Estimates for ideal, clean interfaces

[ML-r²SCAN+rVV10] Fm-3m ThN (111)/R-3 YI3 (0001) stack (remark: this method failed a lab check: work of separation): work of separation = 0.53 J/m²
[ML-r²SCAN+rVV10] Cmcm ZrSi2(010) on Pm-3m Ba3SnO(110): work of separation = 1.16 J/m²
[ML-r²SCAN+rVV10] Fm-3m NaBr (100)/P-4m2 InGaP2 (001) [zincblende (100)] stack: work of separation = 0.49 J/m²
[ML-r²SCAN+rVV10] P63/mmc V2AlC (0001)/P42/mnm GeO2 (101) stack (remark: this method failed a lab check: work of separation): work of separation = 4.64 J/m²
[ML-r²SCAN+rVV10] I4/mmm In (110)/P21/c ZrO2 (110) stack (remark: this method failed a lab check: work of separation): work of separation = 0.74 J/m²
[ML-r²SCAN+rVV10] Cmc21 Cs2Se3 (110)/P2/c GdTaO4 (010) stack: work of separation = 0.45 J/m²
[ML-r²SCAN+rVV10] P4/mmm FePt (101)/Pnnm PtGe2 (110) stack: work of separation = 2.37 J/m²
[ML-r²SCAN+rVV10] Fddd TiSi2 (111)/Pnma Sb2Se3 (100) stack (remark: this method failed a lab check: work of separation): work of separation = 0.59 J/m²
[ML-r²SCAN+rVV10] Pm-3n V3Si (110)/P4/mmm FePd (101) stack: work of separation = 3.91 J/m²
[ML-r²SCAN+rVV10] Fm-3m LuS (100)/Pmn21 AgCu2PS4 (010) stack (remark: this method failed a lab check: work of separation): work of separation = 1.19 J/m²
[ML-r²SCAN+rVV10] P63mc CdS (0001)A/R-3m RbLuS2 (0001) stack: work of separation = 0.22 J/m²
[ML-r²SCAN+rVV10] Cd (0001)/HfO2 (−111) (baddeleyite structure) (remark: this method failed a lab check: a work of adhesion's change between two substrates): work of separation = 0.61 J/m²
[ML-r²SCAN+rVV10] Pm-3m HoMg (100)/P-4m2 InGaP2 (001) [zincblende (100)] stack (remark: this method failed a lab check: work of separation): work of separation = 2.93 J/m²
[ML-r²SCAN+rVV10] Pca21 ZrO2 (110)/Fm-3m Mg2Ge (110) stack: work of separation = 1.69 J/m²
[ML-r²SCAN+rVV10] I4/mmm BaO2 (001)/Pm-3m SrZrO3 (100) stack: work of separation = 0.76 J/m²
[ML-r²SCAN+rVV10] Fm-3m KI (100)/P4/nmm LaCuOS (001) stack: work of separation = 0.52 J/m²
[ML-r²SCAN+rVV10] R-3m B13C2(0001) on Fd-3m NdPt2(111): work of separation = 4.59 J/m²
[ML-r²SCAN+rVV10] P4/nmm CaHI (001)/F-43m GaAs (100) stack: work of separation = 0.32 J/m²
[ML-r²SCAN+rVV10] P4/mmm TaRu(110) on P63/mmc Hf(10-10): work of separation = 4.39 J/m²
[ML-r²SCAN+rVV10] P4/mmm CoPt (100)/Fm-3m ScB12 (110) stack: work of separation = 4.77 J/m²
[ML-r²SCAN+rVV10] Pm-3m TiRu (100)/P42/mmc PtS (101) stack (remark: this method failed a lab check: work of separation): work of separation = 3.82 J/m²
[ML-r²SCAN+rVV10] Fm-3m TiC(100) on R-3m RbSmSe2(0001) (remark: this method failed a lab check: work of separation): work of separation = 0.27 J/m²
[ML-r²SCAN+rVV10] Fm-3m GeTe (110)/Fm-3m Cs2TeCl6 (110) stack: work of separation = 0.24 J/m²
[ML-r²SCAN+rVV10] Pm-3m SrTiO3(100) on I-4 ZnGa2Se4(001): work of separation = 1.22 J/m²
[ML-r²SCAN+rVV10] Pbcn Mo2C (010)/I4/mcm V5Si3 (101) stack: work of separation = 5.44 J/m²
[ML-r²SCAN+rVV10] Fd-3m LiZn(110) on Fm-3m NiSi2(110): work of separation = 2.17 J/m²
[ML-r²SCAN+rVV10] Pm-3m KZnF3 (100)/Fd-3m MgAl2O4 (100) stack: work of separation = 2.05 J/m²
[ML-r²SCAN+rVV10] Fm-3m Ac(110) on Ama2 Sr2SnS4(010) (remark: this method failed a lab check: work of separation): work of separation = 2.24 J/m²
[ML-r²SCAN+rVV10] P63/mmc Ru (0001)/I4/mmm La2BiO2 (101) stack: work of separation = 2.21 J/m²
[ML-r²SCAN+rVV10] Fm-3m Ir (111)/P63/mmc Ti2AlN (0001) stack: work of separation = 6.52 J/m²
[ML-r²SCAN+rVV10] Pnma PtSi (100)/Fm-3m Co2MnSi (110) stack: work of separation = 3.23 J/m²
[ML-r²SCAN+rVV10] Pm-3m ScRh3 (110)/Cmce Ga (001) stack: work of separation = 4.15 J/m²